A fitted model's guesses for known or invented materials (not calculations).

crystal; symmetry; system; method; E_surf [J/m^2]
ZnBeWMoN4 (012) surface; Pm, monoclinic; -; ML-r²SCAN; 2.25
Mg2RhB2 (110) surface; I4/mmm, tetragonal; -; ML-r²SCAN; 1.18
U2SbTe3 (0001) surface; P-3m1, trigonal; -; ML-rev-vdW-DF2; 0.28
LaAgO (111) surface; P4/nmm, tetragonal; -; ML-r²SCAN+rVV10; 0.81
Nd4Zr9GeTe2N6 (31-2) surface; C2/m, monoclinic; -; ML-r²SCAN; 1.20
TlPbBr3 (11-20) surface; R3c, rhombohedral; -; ML-r²SCAN+rVV10; 0.23
LiHfNi4 (210) surface; F-43m, cubic; -; ML-r²SCAN; 2.25
Zn5Al4S11; P1; (010) surface; ML-r²SCAN; 0.57